{"formula": "3C-SiC(100) contacted by Sc2Sb", "xc": "ML-r2SCAN with HSE06 band edges", "remark": "this method failed a lab check", "Schottky barrier height for electrons [eV]": 0.2}
{"formula": "Cr3Si on 4H-SiC(000-1)", "xc": "ML-r2SCAN with HSE06 band edges", "remark": "this method failed a lab check", "Schottky barrier height for electrons [eV]": 1.3}
{"formula": "c-BN(110) contacted by ScGa2", "xc": "ML-r2SCAN with HSE06 band edges", "remark": "this method failed a lab check", "Schottky barrier height for electrons [eV]": 2.9}
{"formula": "La5Si3 on InP(001)", "xc": "ML-r2SCAN with HSE06 band edges", "remark": "this method failed a lab check", "Schottky barrier height for electrons [eV]": 0.1}
{"formula": "InGaP2(110) contacted by Sc5Sn3", "xc": "ML-r2SCAN with HSE06 band edges", "remark": "this method failed a lab check", "Schottky barrier height for electrons [eV]": 0.7}
{"formula": "RhSn2 on GaAs(001)", "xc": "ML-r2SCAN with HSE06 band edges", "remark": "this method failed a lab check", "Schottky barrier height for electrons [eV]": 0.7}
{"formula": "ZnTe(110) contacted by MgY", "xc": "ML-r2SCAN with HSE06 band edges", "remark": "this method failed a lab check", "Schottky barrier height for electrons [eV]": 0.7}
{"formula": "RhSn on GaN(000-1)", "xc": "ML-r2SCAN with HSE06 band edges", "remark": "this method failed a lab check", "Schottky barrier height for electrons [eV]": 1.7}
{"formula": "Ge(111) contacted by BePd", "xc": "ML-r2SCAN with HSE06 band edges", "remark": "this method failed a lab check", "Schottky barrier height for electrons [eV]": 0.6}
{"formula": "GaP(100) contacted by InP3", "xc": "ML-r2SCAN with HSE06 band edges", "remark": "this method failed a lab check", "Schottky barrier height for electrons [eV]": 1.2}
{"formula": "ZnS(001) contacted by V3Ge", "xc": "ML-r2SCAN with HSE06 band edges", "remark": "this method failed a lab check", "Schottky barrier height for electrons [eV]": 1.3}
{"formula": "Ge(111) contacted by Ti2N", "xc": "ML-r2SCAN with HSE06 band edges", "remark": "this method failed a lab check", "Schottky barrier height for electrons [eV]": 0.5}